Approximate values from a learned model for known or invented materials:

ML-r2SCAN meta-GGA run on orthorhombic Ir₃ZnB₂ [Pmma, No. 51], (100)-oriented surface finished: surface energy per unit area = 1.99 J/m^2
ML-HSE06+SOC run on InP/Al0.5625Ga0.4375As0.375Sb0.625 on In0.1875Ga0.8125As(001) (remark: this method failed a lab check) finished: valence-band offset (first layer minus the second layer) = -0.83 eV
ML-r²SCAN+U run on Cs2WOCl5 [I4mm], at 300 K finished: isotopically pure κph = 0.59 W/(m K)
ML-r2SCAN meta-GGA run on LiNi2As [Fm-3m] finished: electron-phonon resistivity at 300 K = 18.9 μΩ cm
ML-HSE06+SOC run on interface of Si₁₋ₓGeₓ (x = 0.53125) with Si₀.₁₂₅Ge₀.₈₄₃₇₅Sn₀.₀₃₁₂₅, strained to Si₀.₇₅Ge₀.₂₅ (001) (remark: this method failed a lab check) finished: conduction-band offset (second layer minus the first layer) = 0.11 eV
ML-r²SCAN+rVV10 run on tetragonal ReCo₄Ga₃ [P4/mmm, No. 123], (001)-oriented surface finished: work function Φ = 4.45 eV
ML-r²SCAN+rVV10 run on triclinic Cu₄H₈ClN₅ [P-1, No. 2] finished: estimated E_gap = 1.29 eV
ML-r2SCAN meta-GGA run on Al(Re) alloy at 900 K finished: Gibbs energy of GB segregation = -0.29 eV